# Approximate values from a learned model (not calculations)

Compound & Symmetry & Theory & ε$_{2}$^inter(1 eV) \\
\hline
La3Pt2PdSn3 & P-62m & ML-DFT-r2SCAN & 30.8 \\
PtNb$_{2}$ & I4/mmm & ML-DFT-r2SCAN & 47.2 \\
TaTi2N6 & P6/mmm & ML-DFT-r2SCAN & 7.9 \\
La$_{5}$AuSe$_{4}$ & Immm & ML-r2SCAN+rVV10 & 24.3 \\
Ni$_{2}$CuBi$_{4}$ & Cmcm & ML-r2SCAN+rVV10 & 36.2 \\
Hf$_{4}$InAsB$_{2}$ & P$\bar{6}$m2 & ML-DFT-r2SCAN & 19.4 \\
BaPd$_{3}$As$_{2}$ & C2/m & ML-DFT-r2SCAN & 28.8 \\
Sc3Si2 & P4/mbm & ML-DFT-r2SCAN & 23.1 \\
Y2ThGa3Ge5 & C2/m & ML-DFT-r2SCAN & 37.5 \\
ordered Mg$_{2}$PdGa$_{0.5}$Al$_{0.5}$ & P$\bar{6}$m2 & ML-DFT-r2SCAN & 13.7 \\
Th$_{3}$Sn$_{9}$Bi$_{4}$Sb$_{3}$Te$_{2}$S$_{3}$ & P2$_{1}$/m & ML-r2SCAN+rVV10 & 30.1 \\
NiZr$_{3}$S$_{6}$ & R$\bar{3}$ & ML-DFT-r2SCAN & 11.4 \\
EuHg$_{4}$F$_{12}$ & I4/mmm & ML-DFT-r2SCAN & 0.409 \\
FeZn6 & Cmmm & ML-DFT-r2SCAN & 34.3 \\
Sr$_{8}$Zr$_{3}$As$_{2}$ & Cmmm & ML-DFT-r2SCAN & 18.8 \\
Y$_{2}$RuSi & Amm2 & ML-DFT-r2SCAN & 37.9 \\
Rh$_{4}$Al$_{3}$Sb$_{2}$ & P$\bar{3}$m1 & ML-DFT-r2SCAN & 22.1 \\
Ca$_{2}$MgAl$_{3}$ & P$\bar{3}$ & ML-DFT-r2SCAN & 40.4 \\
Lu$_{6}$Hf$_{8}$Ga$_{16}$Co$_{3}$ & I$\bar{4}$m2 & ML-DFT-r2SCAN & 35.4 \\
Ti3Rh2RuGa3 & P-62m & ML-DFT-r2SCAN & 25.8 \\
NbCoIrGa & I$\bar{4}$m2 & ML-DFT-r2SCAN & 30.3 \\
YSc$_{2}$ & P6/mmm & ML-DFT-r2SCAN & 26.5 \\
Mo5Sn2Sb & I4/mcm & ML-DFT-r2SCAN & 39.9 \\
AlRh$_{6}$Sb$_{4}$ & P$\bar{6}$m2 & ML-DFT-r2SCAN & 26.1 \\
Ga$_{5}$Ca$_{2}$ & I4/mmm & ML-DFT-r2SCAN & 20.4 \\
Y$_{3}$Cd$_{3}$AuSi$_{2}$ & P$\bar{6}$2m & ML-DFT-r2SCAN & 22.5 \\
Y2Ir3CuB4 & P-4m2 & ML-DFT-r2SCAN & 36.5 \\
CaMg9Ag2 & I41/amd & ML-DFT-r2SCAN & 52.6 \\
HoRh3P & I4/mmm & ML-DFT-r2SCAN & 32.2 \\
Ba$_{3}$NiIn$_{3}$Ge$_{2}$ & P$\bar{6}$2m & ML-DFT-r2SCAN & 29.9 \\
La$_{3}$Pb & Pm$\bar{3}$m & ML-DFT-r2SCAN & 39.9 \\
Hf$_{5}$Ru$_{4}$Ag & P4/mmm & ML-DFT-r2SCAN & 30.1 \\